# Predictions of a model fitted to DFT for materials that may not exist (not first-principles results)

ML-hybrid DFT (HSE06) predicts that KHF (I4/mmm) has an estimated bandgap of 7.8 eV.